MgTiPd4Zn2 (P4/mmm) by ML-r2SCAN meta-GGA → ρ(300 K) 22.7 uOhm cm
Cu3Ni12Mo (#123) by ML-r2SCAN meta-GGA → ρ(300 K) 21.2 uOhm cm
Ti8OBr4 (#115) by ML-r2SCAN meta-GGA → ρ(300 K) 134 uOhm cm
Al6NiCo5 (#65) by ML-r2SCAN meta-GGA → ρ(300 K) 6.0 uOhm cm
Ga3Ba4Si (#38) by ML-r2SCAN meta-GGA → ρ(300 K) 158 uOhm cm
Pd6ErSi4 (#187) by ML-r2SCAN meta-GGA → ρ(300 K) 41.6 uOhm cm
Cu3Nb4LaIr (#129) by ML-r2SCAN meta-GGA → ρ(300 K) 42.8 uOhm cm
InHf2C (#194) by ML-DFT (PBEsol) → ρ(300 K) 11.6 uOhm cm
Au3Zr (#221) by ML-r2SCAN meta-GGA → ρ(300 K) 25.0 uOhm cm
LiPa7Sn14Ge8 (P4/mmm) by ML-PBEsol + spin-orbit coupling → ρ(300 K) 38.6 uOhm cm
Pd4Ga6Al6Sc2Hf5 (#139) by ML-r2SCAN meta-GGA → ρ(300 K) 37.8 uOhm cm
Cr5B3 (I4/mcm) by ML-r2SCAN meta-GGA → ρ(300 K) 27.6 uOhm cm
Al2RhCo (#123) by ML-PBEsol + spin-orbit coupling → ρ(300 K) 5.7 uOhm cm
ordered ThP0.8Sb0.2 (#71) by ML-r2SCAN meta-GGA → ρ(300 K) 19.8 uOhm cm
Tl3Gd (#221) by ML-DFT (PBEsol) → ρ(300 K) 20.7 uOhm cm
ScZr3Y2C3 (#216) by ML-r2SCAN meta-GGA → ρ(300 K) 67 uOhm cm
Zn3V10Ti2Ta3P6 (#1) by ML-r2SCAN meta-GGA → ρ(300 K) 97 uOhm cm
La3Zr5CrGe6Ru9 (P-6m2) by ML-r2SCAN meta-GGA → ρ(300 K) 100 uOhm cm
Hf2FeSi3Ni2Ge (#194) by ML-r2SCAN meta-GGA → ρ(300 K) 48 uOhm cm
Cd2AuAg (#225) by ML-r2SCAN meta-GGA → ρ(300 K) 5.5 uOhm cm
CoCu (Pm-3m) by ML-DFT (PBEsol) → ρ(300 K) 3.06 uOhm cm
In4KCs2B4N4 (#187) by ML-r2SCAN meta-GGA → ρ(300 K) 18.0 uOhm cm
BaZn2Ga (R-3m) by ML-r2SCAN meta-GGA → ρ(300 K) 44.0 uOhm cm
WNi2NbMn2 (#216) by ML-r2SCAN meta-GGA → ρ(300 K) 74 uOhm cm